NiAl(110)–single-layer Bi2Te3 interface
functional: ML-r²SCAN+rVV10
unrelaxed work of separation: 1.00 J/m²

In2SrTlBr5 in #36
functional: ML-r²SCAN+rVV10
predicted band gap: 2.33 eV

Ti3Pt5/Si(100) Schottky junction
functional: ML-r2SCAN meta-GGA
interface energy: 0.46 J/m²

Tl(0001)–single-layer PbI2 interface
functional: ML-r²SCAN+rVV10
unrelaxed work of separation: 0.27 J/m²